Estimates, from a fitted model

Columns: ML-estimated lattice constant [nm]; ML-estimated formation enthalpy [eV/at.]
tetragonal TiOSiN (P4/nmm, no. 129) = 0.3768 -2.03
Nb1.3Be1.7Si (Pm-3n) = 0.5277 -0.51
cubic Na1.99P0.1Se1.01 (Fm-3m, no. 225) = 0.913 -1.14
hexagonal Hf0.9Mn0.1B2 (P6/mmm, no. 191) = 0.3512 -0.98
hexagonal Hf0.02Zr1.98PbC (P63/mmc, no. 194) = 0.3372 -0.80
hexagonal GaTb10P3 (P63/mmc, no. 194) = 0.939 -0.88
cubic Sr0.9La0.1FeO2.934 (Pm-3m, no. 221) = 0.3917 -2.35
cubic PrP10.8Y1.2Os4 (Im-3, no. 204) = 0.807 -0.79
trigonal Na2BaCoP2S8 (P-3m1, no. 164) = 0.879 -1.04
Y10Ir3.4Zn0.6 (P63/mmc) = 1.008 -0.56
tetragonal LaGe1.92Si0.08Au2 (I4/mmm, no. 139) = 0.4431 -0.58
tetragonal V2CuCs2O7 (P-421m, no. 113) = 0.821 -2.21
tetragonal FeCaSi (P4/nmm, no. 129) = 0.3981 -0.41
tetragonal Pt3Ba (I4/mmm, no. 139) = 0.4771 -0.55
hexagonal Ga3RuEu2 (P63/mmc, no. 194) = 0.660 -0.60
Y4Fe2N (Fd-3m) = 1.161 -0.56